* SnCl2 (P-3m1), (0001) surface: ML-r²SCAN+rVV10 ionization energy 6.7 eV
* lithium vanadium oxide (Li3V4O12) (P1, no. 1), (100)-oriented surface: ML-r2SCAN ionization energy 7.3 eV